Estimates, from a fitted model

Columns: ML-estimated temperature of fusion [K]; ML-estimated Debye characteristic temperature [K]; ML-estimated enthalpy of formation [eV/atom]; ML-estimated highest optical mode frequency [cm⁻¹]; ML-estimated bulk modulus [GPa]
RuAl3, 1644 485 -0.53 433 130
CNF, 194 185 -0.33 2383 5.9
Tl2Sn(SbS3)2, 799 175 -0.40 326 24.7
Sn6Fe6Pr, 1341 330 -0.18 270 103
CoV, 1771 415 -0.18 236 199
In17Ho2, 709 151 -0.25 147 49.8
RbPb0.8Sn1.2Br5, 647 125 -1.17 166 14.7
Ga2BaO4, 1849 356 -2.59 808 82
CdFe2NiSe5, 1042 210 -0.41 259 54
Cs2H5F7, 327 175 -2.09 1971 11.9
Ag5Ni2InY2Ca, 1126 233 -0.32 229 83
ZnCs2GeS4, 1123 174 -1.16 438 20.6
Co2N3Ru, 1420 451 0.02 668 236
Fe3GdTe3Cl24, 516 160 -1.04 384 13.5
Sn10Cu11, 783 264 -0.07 217 82
Fe5Pt, 1668 359 -0.07 298 166
Cs3ErF6, 1152 184 -3.54 414 27.5
DySbSe, 1798 241 -1.50 192 75
Dy2Co2As (P4/mbm), 1546 289 -0.69 266 97
Rb2LaBr5, 914 146 -2.20 160 16.3
Ca0.7Sr0.3F2, 1556 450 -4.23 366 76
TiCs3Br7, 757 114 -1.80 261 11.7
YB, 1971 434 -0.55 681 91
BiH3, 322 147 0.28 2408 13.4